According to ML-DD-RSH-CAM, a Sb substitutional on Ge (SbGe) in monoclinic Ba2GeTe2Se2 in P2_1/m (remark: further charges may be stable) has a (0/−) thermodynamic transition level above the valence band edge of 1.13 eV. According to ML-r2SCAN+rVV10 with HSE06 band edges, a Bi substitutional on P (BiP) in orthorhombic ZnP in Cmc2_1 (remark: further charges may be stable) has a (0/−) thermodynamic transition level above the valence band edge of 1.05 eV. At the ML-DFT-HSE06 level, a Li substitutional on Zn (LiZn) in hexagonal zinc selenide in P6_3mc (remark: further charges may be stable) shows a (0/−) thermodynamic transition level above the valence band edge of 0.09 eV. According to ML-r2SCAN+rVV10 with HSE06 band edges, a Si substitutional on Al (SiAl) in tetragonal Ag2GaAlSe4 in I-4 (remark: further charges may be stable) has a (0/−) thermodynamic transition level above the valence band edge of 1.92 eV. At the ML-DFT-HSE06 level, a Tm substitutional on Ba (TmBa) in monoclinic BaSi7N10 in Pc (remark: further charges may be stable; 4f levels left out) shows a (0/−) thermodynamic transition level above the valence band edge of 4.49 eV. At the ML-DFT-HSE06 level, a N substitutional on Se (NSe) in orthorhombic PtGeSe in Pca2_1 (remark: further charges may be stable) shows a (0/−) thermodynamic transition level above the valence band edge of 0.46 eV. According to ML-DFT-HSE06, a Sb antisite on the Mg site (SbMg) in monoclinic MgAgSbTe3 in P2_1/m (remark: further charges may be stable) has a (0/−) thermodynamic transition level above the valence band edge of 0.72 eV. According to ML-DFT-HSE06, a Si substitutional on As (SiAs) in tetragonal MgAs2 in I4_122 (remark: further charges may be stable) has a (0/−) thermodynamic transition level above the valence band edge of 0.62 eV.